# ML estimates for possibly hypothetical materials (not first-principles results)

an ML model of a dielectric-dependent hybrid + SOC run on NaNbO3–Pb0.5Sr0.5TiO3 heterointerface, coherently strained to (001)-oriented GdScO3 (remark: this method failed a lab check) finished: valence band offset of the first layer with respect to the second layer = -0.94 eV
an ML model of a dielectric-dependent hybrid + SOC run on KNbO3–SrHfO3 heterointerface, coherently strained to (001)-oriented BiScO3 (remark: this method failed a lab check) finished: valence band offset of the first layer with respect to the second layer = 0.58 eV